Surrogate-model predictions

With estimated HSE06, we obtain for a single F interstitial and the Al_Si substitutional defect side by side in 4H-SiC a binding energy with the Fermi level at mid-gap of -0.22 eV.
Calculations on the nearest-neighbour pair of one H atom in an interstitial position and an extra Na atom between lattice sites in polar orthorhombic HfO2 with ML-estimated HSE06 yield a binding energy of the complex formed via H_i(+1) + Na_i(+1) → H_i–Na_i(+2) of -0.08 eV.